Predictions of a model fitted to DFT for known or invented materials (not calculations)

1. CaZnSi2P4 (I-4): ML-DFT-r2SCAN static permittivity 14.9
2. Y(SeO3)Cl (P21/c), at 300 K: ML-DFT-r2SCAN isotopically pure lattice thermal conductivity 2.33 W/(m K)
3. MgTa3Ni4 (R-3m), (0001) surface: an ML model of the study of adsorption in HSE06 (starting from r²SCAN's structures) adsorption energy of S by HSE06 -2.25 eV
4. Mg2Au on top of 3C-SiC(110): ML-DFT-r2SCAN interface energy 2.07 J/m²
5. Nb3NS2 (R-3m): ML-DFT-r2SCAN estimated band gap 0.00 eV
6. Hf2CSb(0001) surface (P63/mmc, no. 194): ML-BEEF-vdW, on RPBE's structures adsorption energy of OH by BEEF-vdW -2.26 eV
7. amorphous SiO2/HfO2 with an oxide layer of 50% B and 50% Li, at 3.6×10¹⁴ cations/cm²: ML-DFT-r2SCAN (remark: a learned potential made the glass; this method failed a lab check; the HfO2 is largely crystalline) threshold shift -0.714 V
8. Al6B27Fe67 glass: ML-DFT-r2SCAN (remark: a learned potential made the glass; the modulus is about 15% above a fully relaxed glass's) Young's modulus 191 GPa
9. InZnLiCl4 (P21/m, no. 11): ML-r²SCAN+rVV10 mean electron mass 0.88 electron masses
10. SrCa2LaRh (P4/mmm): ML-DFT-r2SCAN shear modulus 16.3 GPa
11. CoSn2 on AlGaN2(10-10): ML-r²SCAN with HSE06 band edges (remark: this method failed a lab check) electron barrier 1.99 eV
12. PtNi2Zr (P4/mmm, no. 123): ML-DFT-r2SCAN plasma frequency 2.59 eV
13. La4Pb3O9 (R3, no. 146): ML-r²SCAN0 (remark: without LO-TO splitting) top optical phonon 591 cm⁻¹
14. Fm-3m GeTe(110)/Fm-3m LiF(100) heterojunction: ML-r²SCAN+rVV10 with HSE06 band edges valence offset (film less substrate) 4.88 eV
15. GaPt (P4/mmm, no. 123): ML-DFT-r2SCAN resistivity at 300 K 11.9 μΩ cm
16. GdNa3F6(011) surface (Pm, no. 6): ML-DFT-r2SCAN ionization potential 7.29 eV